Estimates for ideal, clean interfaces

crystal	method	remark	ideal work of separation [J m-2]
Si₂N₂O(110) covered by BiGaO₃(100)	ML-r²SCAN+rVV10	-	2.5
P63/mcm Nb5N6(10-10) on I4/mmm TiGa3(001)	ML-r²SCAN+rVV10	-	3.4
P4/nmm AgLaOS(102) on Pmna PdP2O6(010)	ML-r²SCAN+rVV10	-	0.9
I4/mmm In(101) on Pna21 BiInO3(010)	ML-r²SCAN+rVV10	this method failed a lab check: work of separation	0.9
cubic ZnS(110) covered by HfMo₂(100)	ML-r²SCAN+rVV10	this method failed a lab check: work of separation	2.4
GeSb₂Te₄(0001) covered by YVO₄(100)	ML-r²SCAN+rVV10	-	0.3
Li(100) covered by Nb₃Sn(110)	ML-r²SCAN+rVV10	-	2
Mo₃Si(110) covered by TiAlN₂(110) [rock salt (100)]	ML-r²SCAN+rVV10	-	2.7
Pm-3m YbIn(110) on P63/mmc Tm(0001)	ML-r²SCAN+rVV10	-	2.2
Ag₂MoO₄(110) covered by CaCN₂(01-12)	ML-r²SCAN+rVV10	-	0.9
Fm-3m K2Pt(111) on P63/mmc BN(0001)	ML-r²SCAN+rVV10	-	0.3
Ta₂Te₃(20-1) covered by Pd₇Se₄(010)	ML-r²SCAN+rVV10	-	0.9
PbS(100) covered by AlTi₄N₃(0001)	ML-r²SCAN+rVV10	this method failed a lab check: work of separation	3.5
I4/mmm TaNi2(110) on R-3m NaHoS2(0001)	ML-r²SCAN+rVV10	this method failed a lab check: work of separation	1
I4/mcm Ta5Si3(211) on Im-3m Li(100)	ML-r²SCAN+rVV10	-	2.2
XeF₄(10-2) covered by Mg₂GeO₄(110)	ML-r²SCAN+rVV10	-	1.8
Rh(001) on a TiO2-terminated BaTiO₃(001) substrate	ML-r²SCAN+rVV10	this method failed a lab check: a work of adhesion's change between two substrates	1.9
Pm-3n Mo3Ga(110) on I23 Bi12SiO20(110)	ML-r²SCAN+rVV10	this method failed a lab check: work of separation	2.9
Pnma YCuS2(100) on P42/mnm TiO2(100)	ML-r²SCAN+rVV10	-	0.8
Pnnm CrB4(101) on P63/mmc Er(10-10)	ML-r²SCAN+rVV10	-	3.9
MgTi₂O₅(110) covered by YNi₂(100)	ML-r²SCAN+rVV10	this method failed a lab check: work of separation	2.5
ScGe(111) covered by hexagonal La(0001)	ML-r²SCAN+rVV10	-	2
Cu(111) on a VC(110) substrate	ML-r²SCAN+rVV10	this method has passed no lab check, and failed one on pairs that react	3.7
SrN₆(113) covered by CuGaS₂(101)	ML-r²SCAN+rVV10	-	0.7
Th(100) covered by Ta₅N₆(10-10)	ML-r²SCAN+rVV10	-	4.1
Mg₂V₂O₇(010) covered by FeNi₃(110)	ML-r²SCAN+rVV10	this method failed a lab check: work of separation	1.6
ZnSnSb₂(110) covered by Cu(110)	ML-r²SCAN+rVV10	this method failed a lab check: work of separation	2.1
PrCd(110) covered by Ta₂N(10-10)	ML-r²SCAN+rVV10	-	2.8
NdAlO₃(10-14) covered by ZnAs₂(100)	ML-r²SCAN+rVV10	-	0.6
I4/mmm In(101) on R-3m PtCoO2(11-20)	ML-r²SCAN+rVV10	-	2.1
Fd-3m ZnAl2S4(111) on P63mc CdBr2(0001) [4H polytype]	ML-r²SCAN+rVV10	-	0.5
Os(0001) on a Mo-terminated Mo₃Si(110) substrate	ML-r²SCAN+rVV10	this method has passed no lab check, and failed one on pairs that react	5.3